Machine-learning estimates, not calculations

Calculations on the S_O-Cr_i associate in rhombohedral lanthanum aluminium oxide with estimated hybrid DFT (HSE06) yield a binding energy (positive if they attract) (S_O(0) + Cr_i(0) → S_O–Cr_i(0)) of 0.46 eV. With ML-predicted hybrid DFT (HSE06), we obtain for the Na_i-Na_i associate in diamond cubic elemental silicon (remark: shallow levels aren't counted) a transition level above valence band (+2/0) of 0.98 eV. Calculations on the Zr_Ce-V_O associate in fluorite ceric oxide with ML-estimated hybrid DFT (HSE06) yield a binding energy (positive if they attract) (Fermi level at mid-gap) of 0.44 eV. With ML-DFT (r2SCAN), we obtain for Ga_i diffusion in strontium titanium trioxide (SrTiO3) (I4/mcm) (tetragonal, singly positive) a migration barrier of 0.96 eV.